1. Fm-3m LiI(110) on P63/mmc Ru(0001): ML-r²SCAN+rVV10 (remark: this method failed a lab check) work of separation 1.16 J/m²
2. Y11La4S22 (C2/m, #12): ML-r²SCAN (remark: without LO-TO splitting) highest zone-center phonon 337 cm-1
3. LiCa2F8 (C2/m, #12): ML-r²SCAN (remark: without LO-TO splitting) highest zone-center phonon 597 cm-1
4. (110)-oriented SnIr6ScB surface (F-43m, #216): ML-r²SCAN+rVV10 work function 4.68 eV
5. TaN(100)/1L WSi2N4 junction: ML-r²SCAN+rVV10 with HSE06 band edges (remark: this method failed a lab check) electron barrier 0.09 eV
6. CoAuS2 (P2/c): ML-LDA bulk modulus 126 GPa
7. Y2Ni6Bi2Ir8Rh3 (Cmc21): ML-r²SCAN+rVV10 bulk modulus 209 GPa
8. SrGeO3/Ba0.5Sr0.5Hf0.25Sn0.75O3, (001) orientation, at the in-plane lattice constant of LaYO3: an ML model of a dielectric-dependent hybrid with spin–orbit coupling (remark: this method failed a lab check) hole barrier from the first layer into the second 0.82 eV
9. a-Ge17Si13As17Se53: ML-r²SCAN with HSE06's shift (remark: a learned potential made the glass; this method failed a lab check) estimated Tauc gap 1.54 eV
10. GaNaKRbBr6 (P21, #4): ML-r²SCAN shear modulus 6.2 GPa
11. amorphous 61.3Al2O3-19.4SrO-19.4ZnO (mol%): ML-r²SCAN (remark: a learned potential made the glass) static dielectric constant 9.3
12. BaLiSb (P4/nmm, #129), temp. 300 K: ML-r²SCAN+rVV10 isotopically pure lattice thermal conductivity 3.23 W/(m K)